Estimates for ideal, clean interfaces

1. I4/mmm K$_{2}$HgO$_{2}$(001) with a Pm$\bar{3}$m lead titanate (100) overlayer: ML-estimated r2SCAN+rVV10 work of separation 1.8 J/m²
2. Pm-3m AuZn(110) on I-42d AgGaTe2(101): ML-estimated r2SCAN+rVV10 (remark: this method failed a lab check: work of separation) work of separation 1.1 J/m²
3. Fm-3m VN(100) on Cmcm YGe3(001): ML-estimated r2SCAN+rVV10 work of separation 1.5 J/m²
4. I4/mcm Zr$_{2}$Ni(110) with a P4$_{2}$/mnm ruthenium dioxide (110) overlayer: ML-estimated r2SCAN+rVV10 work of separation 5.6 J/m²
5. Fm$\bar{3}$m Co$_{2}$FeAl(110) with a Fd$\bar{3}$m SrPd$_{2}$(100) overlayer: ML-estimated r2SCAN+rVV10 work of separation 2.8 J/m²
6. P63/mmc Ti2AlC(0001) on Pnma SrRuO3(010): ML-estimated r2SCAN+rVV10 work of separation 5.7 J/m²
7. P$\bar{3}$m1 BaMg$_{2}$As$_{2}$(10$\bar{1}$1) with a P6$_{3}$/mmc beryllium(0001) overlayer: ML-estimated r2SCAN+rVV10 (remark: this method failed a lab check: work of separation) work of separation 0.9 J/m²
8. Fd$\bar{3}$m LaNi$_{2}$(111) with a Cmcm hafnium digermanide (010) overlayer: ML-estimated r2SCAN+rVV10 work of separation 2.7 J/m²